Estimates, from a fitted model

Each compound, then its ML-estimated bulk modulus [gigapascals]
CrIO 30
Zr3GeC2 180
CuFeAsF 90
Co2NiSe4 90
Ru2Au 240
Fe4AgSb12 90
GaBaO3 [P6_3/mmc] 100
Cr2GeH2O5 90
BCoO3 200
Nd2Ti2S7 80
PrAg3Al3PS10 42
ZrAuC 170
CoH 200
Ho4TiSe4Te4 47
CoFO [Pmmn] 75
GdZn0.97Ga0.03 54
Cr3Ba2Cs2O12 32
ReAsBr8O 10
Ir2Dy2Te7 59
PtNiNb 230
PdB3 210
Fe7Nb6 [R-3m] 220
Cs3BeH5 11
Ru2N 310